Values estimated by a neural network for known or invented materials (not calculations):

[ML-r²SCAN+rVV10 with HSE06 band edges] Pnma LaLuO3(100) on C2/c SrGa4O7(100): VBO (film − the substrate) = 0.40 eV
[ML-r²SCAN+rVV10 with HSE06 band edges] P-3m1 ZrSe2(0001) grown on Fd-3m La2Hf2O7(110): VBO (film − the substrate) = 0.85 eV
[ML-DFT-r2SCAN] Mg11Ni2 [I-43m]: electrical resistivity at 300 K = 12.5 μΩ·cm
[ML-r²SCAN+rVV10 with HSE06 band edges] P4/nmm BiOBr(001) grown on P4_12_12 SiO2(101): VBO (film − the substrate) = 1.38 eV
[ML-DFT-r2SCAN] InPt2Tb2(0 1 0) slab [C2/c]: E_surf = 1.27 J m-2
[ML-r²SCAN+rVV10] bilayer SrHI (remark: this method failed a lab check): work of separation = 0.251 J m-2
[ML-DFT-r2SCAN] LiCaP [P63/mmc], (21-30) surface: ionization energy = 3.55 eV
[ML-r²SCANh] Ga4Ge2MgP8Zn [P-4]: predicted band gap Eg = 2.07 eV